# Machine-learning estimates for real and hypothetical materials (not first-principles results)

[ML-r2SCAN+rVV10] non-crystalline Si₁₆.₉Ba₇.₉La₅.₈Nb₅.₄O₆₄ (remark: a learned potential made the glass): density ρ = 4.23 g/cm^3
[ML-r2SCAN] non-crystalline Al₂₂.₇Si₆.₈Ta₆.₅O₆₄ (remark: a learned potential made the glass): formation energy E_f = -3.04 eV per atom
[ML-r2SCAN] orthorhombic F₁₆In₂Sr₅ (Ccce): electron effective mass = 0.72 mₑ
[ML-r2SCAN+rVV10] hexagonal MgTe (P6₃mc), (10-10) surface plane: VBM depth below vacuum = 6.13 eV
[ML-r2SCAN] stack with a mixed oxide of tungsten (50%) and titanium (50%) between amorphous SiO₂ and amorphous HfO₂ (remark: a learned potential made the glass; this method failed a lab check; the HfO2 is largely crystalline): Vth shift = -0.177 V
[ML-r2SCAN+U] monoclinic CaF₅W (P2₁/c): effective mass of holes = 15.1 mₑ
[ML-HSE06 with spin–orbit coupling] In₀.₈₁₂₅Al₀.₁₈₇₅As₀.₈₇₅P₀.₁₂₅/In₀.₂₅Ga₀.₇₅As₀.₇₅Sb₀.₂₅ heterostructure (substrate: GaAs₀.₉₃₇₅Sb₀.₀₆₂₅(001)) (remark: this method failed a lab check): valence band discontinuity ΔEv (positive if higher in In₀.₈₁₂₅Al₀.₁₈₇₅As₀.₈₇₅P₀.₁₂₅) = -0.36 eV
[ML-r2SCAN+rVV10] Bi-II, dilute limit of Ta doping: enthalpy of dissolution of the solute from its elemental form = 2.56 eV
[ML-r2SCAN] monoclinic Ca₃La₂N₆U (C2/m): effective mass of holes = 1.78 mₑ
[ML-r2SCAN with HSE06 band edges] GaAl3N4 (R3m), interstitial H, in the growth that favours it most (remark: further charges may be stable): defect formation energy E^f for a mid-gap Fermi level = 2.20 eV
[ML-r2SCAN] monoclinic AlAsC₈Hf₁₀ (Cm), (010) surface plane: vacuum work function = 3.64 eV
[ML-r2SCAN+rVV10] orthorhombic AuHgS (Fddd): effective mass of holes = 0.57 mₑ
[ML-r2SCAN+rVV10] BaCaZnP2 (Cmc21), (221) surface: E_surf = 0.88 J/m²
[ML-r2SCAN] cubic Mo (Im-3m), dilute limit of Cu doping: enthalpy of dissolution of the solute from its elemental form = 1.12 eV
[ML-r2SCAN] tetragonal Al₁₆LuS₃₂Y₇ (P4/nnc) (remark: without LO-TO splitting): highest Γ-point phonon frequency = 544 cm^-1
[ML-r2SCAN, quasi-harmonic to first order] Mn7Ni4Au5 (R-3): direction-averaged linear expansion coefficient αL(300 K) computed with the r2SCAN functional = 14.8 ppm/K
[ML-r2SCAN+rVV10] Mg3Sn2Ge3Se8 (C2): predicted energy gap = 0.76 eV
[ML-r2SCAN] monoclinic N₅NbPPd₅Ta₈ (P2/m): formation energy = -0.89 eV per atom
[ML-r2SCAN] Ca4PdGa12 (Im-3m): bulk resistivity at room temperature = 23.5 μΩ·cm
[an ML model of the study of a defect (r2SCAN+rVV10, against HSE06's band edges, with one trapped carrier's self-interaction removed)] rhombohedral Cu₃SSe₃Ta (R3m), N atom occupying a S lattice site (N(S)) (remark: further charges may be stable): defect formation energy at mid-gap under the most favorable growth conditions = 2.07 eV
[ML-r2SCAN] Tc₃Al deposited on HfO₂ (remark: a learned potential made the glass): unrelaxed Wad = 2.43 J/m²
[ML-r2SCAN] monoclinic Li₃Nb₁₂O₃₁ (Pm): compression modulus = 133 GPa
[ML-r2SCAN] orthorhombic MnSnZr (Pnma): shear elastic modulus = 53 GPa
[ML-r2SCAN+D3] non-crystalline GeSeS (atomic ratio Ge:Se:S = 26:41:33) (remark: a learned potential made the glass): predicted E_gap (excl. tail states) = 2.03 eV
[ML-r2SCAN] non-crystalline In₂₄.₃Zn₁₅.₅W₂.₁O₅₈.₂ (remark: a learned potential made the glass): DC dielectric constant = 16.2
[ML-r2SCAN+rVV10] AgOF2 (C2): electron effective mass = 10.4 mₑ
[ML-r2SCAN+rVV10 with HSE06 band edges] Im-3m K(100) on P-4m2 AlInAs2(100) [zincblende (110)] (remark: this method failed a lab check): Schottky barrier to the conduction band = 0.42 eV
[ML-r2SCAN with HSE06 band edges] tetragonal AgAlHg₂S₄ (I-42m), Ba atom occupying an Ag lattice site (Ba(Ag)), under the most favorable growth conditions for the defect (remark: further charges may be stable): defect formation energy E^f for a mid-gap Fermi level = 0.81 eV
[ML-HSE06] rhombohedral Bi₂MnO₆Zn (R3): predicted energy gap = 2.61 eV
[ML-r2SCAN+rVV10] PbI2 (Pnma), (011) surface: VBM depth below vacuum = 6.45 eV
[ML-r2SCAN with hybrid band edges] amorphous Sc0.6Si0.4O1.03N0.44 on Ga2AsSb (remark: a learned potential made the glass; this method failed a lab check): conduction-edge offset (barrier for electrons) = 2.55 eV
[ML-r2SCAN] monoclinic IO₆Sr₂Y (C2/m): electron effective mass = 0.73 mₑ